## Cs6Mg9V18S28 in Ibam
ML-r2SCANh results
static dielectric constant ε0: 9.6